Estimates for ideal, clean interfaces

When a hafnium dihydride (112)/palladium(110) junction is calculated with ML-estimated r²SCAN+rVV10, the work of interfacial separation is 4.1 J m⁻².
We ran ML-estimated r²SCAN+rVV10 on a K<sub>3</sub>OI(100)/TcP<sub>3</sub>(100) junction and found that its work of interfacial separation is 0.8 J m⁻².
We ran ML-estimated r²SCAN+rVV10 on I41/amd YSi2(103) on P-4m2 HgCdTe2(100) [zincblende (110)] (remark: this method failed a lab check: work of separation) and found that its work of interfacial separation is 0.6 J m⁻².
We ran ML-estimated r²SCAN+rVV10 on P41212 Ti5Si4(101) on R-3m SrNiF6(10-10) (remark: this method failed a lab check: work of separation) and found that its work of interfacial separation is 4.2 J m⁻².